# Neural-network predictions for materials that may not exist

Calculations on Y2Au (space group Pnma) with ML-r2SCAN meta-GGA yield a permittivity at 633 nm (ε2) of 17.3. With ML-r2SCAN meta-GGA, we obtain for BaPt2In9 (space group P6/mmm) a permittivity at 633 nm (ε2) of 27.9. With ML-r2SCAN meta-GGA, we obtain for TaV2In (space group P4/mmm) a permittivity at 633 nm (ε2) of 25.8. Calculations on Sc2MgRh2 (space group P4/mbm) with ML-r2SCAN meta-GGA yield a permittivity at 633 nm (ε2) of 17.5.